| Compound | Space group | System | Theory | Remark | Result |
|---|---|---|---|---|---|
| a-Si0.64Al0.28Ca0.08O1.78 | - | - | ML-r2SCAN+rVV10 | a learned potential made the glass | Young's modulus of elasticity 75 GPa |
| Be3W on Al2O3 | - | - | ML-r2SCAN | a learned potential made the glass; this method failed a lab check | effective gate work function φm,eff 3.83 eV |
| NaMgF3(010) (Pnma)/CoF2(100) (P42/mnm) junction, lattice match 2 | - | - | ML-r2SCAN+rVV10 | this method failed a lab check | work per unit area to separate the interface into two free surfaces 0.94 J/m2 |
| LiCd2InSb4 | Pc, no. 7 | antimony vacancy (VSb) | ML-DD-RSH-CAM | further charges may be stable | transition level ε(+/0) measured from the VBM 0.35 eV |
| ZrBi contact on Si(111) | - | - | ML-r2SCAN with HSE06 band edges | this method failed a lab check | barrier height ΦBn 0.29 eV |
| LiBC2N2O8 | Pc | - | ML-r2SCAN | - | heat of formation -1.06 eV/atom |
| RbNaScMnS4 | P1, no. 1 | - | ML-r2SCAN+rVV10 | - | bulk modulus B 40.8 GPa |
| VP8Pt3O28 | I4/m | - | ML-r2SCAN | - | effective mass of a hole (m*h) 11.0 m₀ |
| junction between KNbO3 and Ba0.5Pb0.5Hf0.75Ti0.25O3, strained to AgTaO3 (001) | - | - | an ML model of a dielectric-dependent hybrid + SOC | this method failed a lab check | conduction band step from KNbO3 to Ba0.5Pb0.5Hf0.75Ti0.25O3 1.38 eV |
| LaP(100) (Fm-3m)/InGaP2(100) (P-4m2) [zincblende (110)] interface | - | - | ML-r2SCAN+rVV10 with HSE06 band edges | - | valence band step from InGaP2 to LaP 0.44 eV |
| (010) Ba2CaIr surface | Immm, no. 71 | - | ML-BEEF-vdW, on RPBE's structures | - | BEEF-vdW-computed energy of adsorption for COOH -1.77 eV |
| W3Nb13 | Amm2 | (011) surface | ML-r2SCAN | - | surface energy per unit area 2.69 J/m2 |